Task: estimate the ML-HSE06 + SOC result for the interface of In₀.₂₅Ga₀.₇₅As₀.₆₈₇₅Sb₀.₃₁₂₅ with In₀.₄₃₇₅Al₀.₀₆₂₅Ga₀.₅As, strained to InP (001) (remark: this method failed a lab check).
Answer: band offset VBM(In₀.₂₅Ga₀.₇₅As₀.₆₈₇₅Sb₀.₃₁₂₅) − VBM(In₀.₄₃₇₅Al₀.₀₆₂₅Ga₀.₅As) 0.34 eV

Task: estimate the ML-HSE06 + SOC result for the interface of GaAsSb (Sb content 12.5%) with AlPSb (Sb content 50%), strained to In₀.₂₉₇Ga₀.₇₀₃As (110) (remark: this method failed a lab check).
Answer: band offset VBM(GaAs₀.₈₇₅Sb₀.₁₂₅) − VBM(AlP₀.₅Sb₀.₅) 0.29 eV